Estimated by a model fitted to DFT

Compound  Symmetry  System  Method  Remark  Result
4H-SiC  P63mc  K on Si's site next to N on C's site  ML-hybrid DFT (HSE06)  shallow levels aren't counted  E(-/2-) - E_VBM 1.74 eV
InGaZnO₄  P2/m, No. 10  Coᵢ migration, ordered crystalline, 3+ charge state  ML-predicted DFT (r2SCAN)  -  migration barrier 1.28 eV
tetragonal SrTiO3  I4/mcm  interstitial Be next to interstitial N  surrogate hybrid DFT (HSE06)  -  pairing energy (positive means attraction) for Beᵢ²⁺ + Nᵢ²⁺ → (Beᵢ–Nᵢ)⁴⁺ -0.02 eV
monoclinic ZrO2  P21/c  Mg on Zr's site next to interstitial Cl  surrogate hybrid DFT (HSE06)  -  pairing energy (positive means attraction) for neutral pair from neutral constituents 2.29 eV
ZrSiO₄  I4₁/amd, No. 141  Inᵢ migration, zircon-type, 1+ charge state  ML-DFT (r2SCAN)  -  migration barrier 0.17 eV
c-BN  -  C_B-In_B complex  estimated hybrid DFT (HSE06)  -  pairing energy (positive means attraction) for E_F at the VBM 0.06 eV
ZnO  P63mc  I migration by the interstitial mechanism, wurtzite, charge +1  ML-estimated DFT (r2SCAN)  -  migration barrier 0.65 eV
SiO₂  P3₂21, No. 154  Agᵢ migration, α-quartz, 2+ charge state  estimated DFT (r2SCAN)  -  migration barrier 0.2 eV
β-Si3N4  P63/m  Te on N's site next to interstitial Fe  ML-estimated hybrid DFT (HSE06)  shallow levels aren't counted  E(2+/+) - E_VBM 2.24 eV
HfZrO4  Pc  K on Hf's site next to interstitial F, an ordered alloy  estimated hybrid DFT (HSE06)  -  pairing energy (positive means attraction) for Fermi level at the host's own trapped hole's level 0.48 eV
SnO2  P42/mnm  Ge migration by the interstitial mechanism, rutile, charge 0  estimated hybrid DFT (HSE06)  -  migration barrier 0.59 eV
WSe₂  P6₃/mmc, No. 194  Ruᵢ migration, bulk 2H, 1+ charge state  surrogate DFT (r2SCAN)  -  migration barrier 1.01 eV
rutile GeO₂  P4₂/mnm, No. 136  Cl_O-V_Ge complex  ML-hybrid DFT (HSE06)  shallow levels aren't counted  E(0/2-) - E_VBM 1.55 eV
diamond cubic Si  Fd-3m  P on Si's site next to interstitial Cu  ML-hybrid DFT (HSE06)  -  pairing energy (positive means attraction) for neutral pair from neutral constituents 0.45 eV
CuAu-I ordered InGaAs2  P-4m2  Cl on As's site next to W on In's site, an ordered alloy  ML-estimated hybrid DFT (HSE06)  shallow levels aren't counted  E(2+/+) - E_VBM 0.27 eV
Au  Fm-3m, No. 225  Fᵢ migration, fcc  ML-estimated DFT (r2SCAN)  -  migration barrier 0.41 eV
alpha-SnO  P4/nmm  S on O's site next to interstitial Cl  surrogate hybrid DFT (HSE06)  -  pairing energy (positive means attraction) for E_F at the CBM 0.17 eV
ZnTe  F-43m  Mn migration by the interstitial mechanism, zinc-blende, charge +3  ML-predicted DFT (r2SCAN)  -  migration barrier 0.85 eV
m-HfO₂  -  As_Hf-Liᵢ complex  ML-hybrid DFT (HSE06)  -  pairing energy (positive means attraction) for As_Hf⁻ + Liᵢ⁺ → (As_Hf–Liᵢ)⁰ 0.71 eV
C  Fd-3m  Cl migration by the vacancy mechanism, diamond-cubic, on C's site, paired with a vacancy of C, charge -1  surrogate hybrid DFT (HSE06)  -  migration barrier 6.92 eV
zinc-blende GaAs  F-43m  Ga on As's site next to interstitial Na  ML-predicted hybrid DFT (HSE06)  -  pairing energy (positive means attraction) for Ga_As⁰ + Naᵢ⁺ → (Ga_As–Naᵢ)⁺ 0.27 eV
beta-Ga₂O₃  -  Hf_Ga-Cᵢ complex  estimated hybrid DFT (HSE06)  shallow levels aren't counted  E_CBM - E(3+/2+) 2.26 eV
2H-MoS₂  -  I_S-Beᵢ complex  estimated hybrid DFT (HSE06)  -  pairing energy (positive means attraction) for neutral pair from neutral constituents 0.1 eV
CaF₂  Fm-3m, No. 225  V_F-mediated As_F diffusion, fluorite-type, 1- charge state  estimated hybrid DFT (HSE06)  -  migration barrier 2.25 eV